We used a machine-learned model to estimate what the named method would give for every value below; these are not calculations or measurements. Some random noise has been added.

The value we adopt for the surrogate r2SCAN segregation energy (negative when the best interface site is more stable than a site inside the semiconductor) of an interstitial Li atom at the interface that Si(110) forms with Ni2Ga3 (relaxed from COD 7221118) (remark: an idealized interface) is about -0.79 eV.
If you need the binding energy (separated minus paired, all defects neutral) for a defect pair in ZrSiO4 (I41/amd) with Sc substituting for Si next to one N atom in place of a host O atom, surrogate HSE06 gives 0.50 eV.
Q: What is the surrogate HSE06 pair dissociation energy (energy needed to split the neutral pair into isolated neutral defects) for the 1NN complex of interstitial Mo with the Cl interstitial in bulk 2H-MoS2? A: about 1.6 eV.
The surrogate HSE06 data give the incremental interstitial binding energy for an extra vanadium atom between lattice sites bound to a vacancy with one N on neighbouring lattice sites in silicon (remark: all defects neutral) as about 3.47 eV.
[surrogate HSE06] The binding energy (separated minus paired, all defects neutral) for an extra O atom between lattice sites and a single Ta atom replacing Si on neighbouring sites in SiC (P63mc) is 2.5 eV.
The surrogate HSE06 number for the pair binding energy (neutral charge states, negative if unbound) of S substituting for O and P on the Ge sublattice side by side in quartz-type GeO2 is about -0.5 eV.
Surrogate HSE06 predicts the pair binding energy (energy of the isolated neutral defects minus that of the neutral pair) for C substituting for Ge next to P occupying one Si site in SiGe (F-43m) to be 0.0 eV.
For Bi(0001) deposited over B at a coverage of 1.57 ML on anti-rutile-type Ti2N(101) (remark: this method has passed no lab check, and failed one on pairs that react), surrogate r2SCAN+rVV10 gives the relaxed work of separation (impurity left on the energetically preferred surface) as 1.00 J/m².
The value we adopt for the surrogate r2SCAN segregation energy (negative when the best interface site is more stable than a site inside the semiconductor) of interstitial Au at the buried interface of Sb-covered Si(001) (remark: an idealized interface) is -2.6 eV.
We report the surrogate HSE06 defect-defect binding energy for P occupying one Si site directly beside Al at a site normally held by Ge in SiGe, ordered as zinc blende (the real alloy is random) (remark: all defects neutral) as 1.97 eV.
